Estimates, from a fitted model

For each compound: ML-estimated forbidden gap [eV]; ML-estimated thermal conductivity [W/(m K)]
Rb$_4$GeSb$_4$S$_{12}$: 2.0, 0.71
Ni$_2$TeO$_5$: 2.7, 8
C24H56SbI9N4: 2.0, 1.6
Er4Si5S7: 1.4, 7.6
CuBi(PGa3)2: 0.72, 8
ErSr$_2$NaS$_4$: 3.9, 2.9
NaTmCuS3: 2.1, 1.4
RhFeO$_3$: 1.3, 11
FeAu$_2$O$_4$: 1.2, 5.9
P63/m Cl3O6WY3: 3.7, 1.9
BiMnO$_2$Br: 2.4, 1.3
WS1.47Se0.53: 1.9, 50
TiBiS3: 0.52, 0.9
MoBi$_4$Al$_8$Ba$_2$O$_{23}$: 3.4, 2.0
Sn$_{0.1}$Ge$_{0.9}$O$_2$: 4.4, 18
ordered RbSmTe$_{1.2}$S$_{0.8}$: 2.5, 1.4